ThSe₂(100) on KLaO₂(10-14) | ML-r2SCAN+rVV10 (remark: this method failed a lab check) | W_sep: 0.35 J/m2
Sr16YAg8Sc7O32 in P3 | ML-r²SCAN | ΔE_f: -2.73 eV atom⁻¹
Bi₄Ag₃NaF₁₆ in P-1 | ML-r²SCAN | shear modulus: 21.8 GPa
amorphous Ni₀.₇₆Zn₀.₁₇Ge₀.₀₇ | ML-r²SCAN (remark: a learned potential made the glass) | gravimetric density: 8.78 g cm⁻³
two-layer YTe₃ | ML-r2SCAN+rVV10 (remark: this method failed a lab check) | work of separation W_sep: 0.380 J/m2
LiB₃O₅(100)/Y₂SiO₅(10-1) | ML-r2SCAN+rVV10 with HSE06 band edges | valence-band edge of LiB₃O₅ above that of Y₂SiO₅: -0.84 eV
interface between La₀.₈Ba₀.₂O₁.₀₂N₀.₂₅ and GaN | ML-r2SCAN with hybrid band edges (remark: a learned potential made the glass; this method failed a lab check) | ΔE_c (La₀.₈Ba₀.₂O₁.₀₂N₀.₂₅ relative to GaN): 0.57 eV
Ca6PbO8 in Fm-3m, (311) surface | ML-r²SCAN | surface energy per unit area: 1.33 J/m2
ZrRb₂Br₆(111) surface in Fm-3m, from the bulk band edges | ML-r2SCAN+rVV10 | ionization potential: 6.51 eV
amorphous SiZrOxNy (Si:Zr = 89:11, O:N = 72:28) | ML-r2SCAN+rVV10 (remark: a learned potential made the glass) | gravimetric density: 2.82 g cm⁻³
SrSnSiO4 in P21/m | ML-r²SCAN | effective hole mass: 2.03 m_e
Ba3GeO in Pnma, (011) surface, from the bulk band edges | ML-HSE06 | ionization potential: 2.13 eV
ZnNb(112) surface in I4₁/amd | an ML model of the study of adsorption in HSE06 (starting from r2SCAN's structures) | HSE06 adsorption energy of CO: -2.40 eV
Sc₃MgGeN₅ in P1 | ML-r²SCAN | shear modulus: 127 GPa
Ag₃POSe₃ in Cm, Ta replacing O, growth conditions most conducive to defect formation | ML-r2SCAN with HSE06 band edges (remark: further charges may be stable) | formation energy for E_F in the middle of the band gap: 5.74 eV
Mg₃Ba₂O₅(110) surface in Cmc2₁ | ML-r²SCAN | ionization potential: 3.69 eV
ZnMgSe₂ in R3m, N replacing Se, growth conditions most conducive to defect formation | ML-r2SCAN+rVV10 with HSE06 band edges (remark: further charges may be stable) | formation energy for E_F in the middle of the band gap: 1.55 eV
NiLa₃GeS₇ in P1 | ML-r2SCANh (remark: without LO-TO splitting) | highest Γ-point phonon frequency: 418 cm-1
C₆H₅N₃ in Cc | ML-r2SCANh | estimated bandgap: 4.08 eV
V(110)/NbN(110) interface | ML-r2SCAN+rVV10 (remark: this method failed a lab check) | W_sep: 4.79 J/m2
SnMnZnO₄ in P4₁22, calculated at 300 K | ML-r2SCAN+U | lattice thermal conductivity κ_l in the absence of isotopic disorder: 7.9 W/mK
amorphous Fe₀.₄₇Ni₀.₃₆Ti₀.₁₂Al₀.₀₅ | ML-r²SCAN (remark: a learned potential made the glass) | gravimetric density: 7.45 g cm⁻³
CrLaF₆ in P-3m1 | ML-r2SCAN+U+rVV10 and HSE06 | clamped-ion dielectric permittivity ε(∞): 2.33
In₃Cu₂Ir₂ in Cmmm | ML-r²SCAN | ΔE_f: -0.11 eV atom⁻¹